Machine-learning estimates, not calculations

Within ML-r²SCAN+rVV10, the interface between Ir(001) and CuAl2-structured Ta2B(101) (remark: this method has passed no lab check, and failed one on pairs that react) is found to have a work of separation of 6.16 J/m².
R-3m Bi(01-12) covered by P6_3/mmc Hf2S(0001) was studied in ML-r²SCAN+rVV10, where its work of separation equals 2.59 J/m².
Within ML-r²SCAN+rVV10, Pnma ThSe2(100) covered by Pbcn AlTaO4(010) is found to have a work of separation of 0.36 J/m².
Within ML-r²SCAN+rVV10, P6_3/mmc Lu(0001) covered by Pm-3n Mo3Ga(111) is found to have a work of separation of 4 J/m².
P-3m1 PtSe2(0001) on F-43m AlP(111)A was studied in ML-r²SCAN+rVV10 (remark: this method failed a lab check: work of separation), where its work of separation equals 0.74 J/m².
Within ML-r²SCAN+rVV10, F-43m SiGe(110) covered by P-3m1 ZrTe2(0001) (remark: this method failed a lab check: work of separation) is found to have a work of separation of 0.39 J/m².
R-3m KSmS2(10-14) covered by Imm2 Cu2SnTe3(010) was studied in ML-r²SCAN+rVV10 (remark: this method failed a lab check: work of separation), where its work of separation equals 0.38 J/m².
Within ML-r²SCAN+rVV10, Pm-3n Nb3Te(100) covered by I4_1/amd YSi2(001) is found to have a work of separation of 2.98 J/m².